Estimates, from a fitted model

# ML-estimated highest phonon frequency ω_max [cm⁻¹]; ML-estimated Debye θ [K]
Rb12Mn2Zn11O21, 700, 287
Hg2Pb3I10, 140, 93.3
EuCS3, 970, 241
LaAl3B4O12 (space group R32, No. 155), 1400, 673
Zn4WS, 350, 269
Cl0.99I0.01, 520, 145
TlAs (space group Pm-3m), 130, 158
LiSb, 280, 217